formula, symmetry, theory, remark, result
WC on diamond(111), -, ML-r2SCAN with HSE06 band edges, this method failed a lab check, hole barrier 0.99 eV
Cu3O2(O2)3, R-3m, ML-HSE, -, net magnetic moment 0.002 μB/atom
melt-quenched amorphous Fe53B40C7, -, ML-r²SCAN, a learned potential made the glass, mean bond length 2.291 Å
tetragonal LaZr3Sc2Si6Ge8, "I4/mmm, tetragonal", ML-r²SCAN, -, vibrational free energy (100 K) 33.1 meV/atom
Ni2PdTe4, Imma, ML-r²SCAN, -, cohesive energy with spin-orbit coupling 3.28 eV/atom
orthorhombic intermetallic RuNiRhPt, "Pmmm, orthorhombic", ML-r²SCAN, -, elastic constant (C11) 410 GPa
tetragonal neodymium palladium sulfide (NdPd2S4), "I41/a, tetragonal", ML-r²SCAN, -, universal anisotropy index 0.83
cubic intermetallic Pt2ZrSn, "Fm-3m, cubic", ML-r²SCAN, -, interband ε2 (5 eV) 13.2
triclinic RbAu(MoO4)2, "P-1, triclinic", ML-r²SCAN, -, predicted least direct gap with spin-orbit coupling 2.08 eV
orthorhombic intermetallic Mg3Ir2Pd, "Cmmm, orthorhombic", ML-r²SCAN, -, universal anisotropy index 0.90
Rb2Be2ThSe3S2, Cmcm, ML-HSE, -, predicted band gap with spin-orbit coupling 2.83 eV
tetragonal rubidium barium protactinium oxide (Rb2BaPa2O7), "I4/mmm, tetragonal", ML-r2SCAN+SOC, -, r2SCAN gap with the coupling 3.08 eV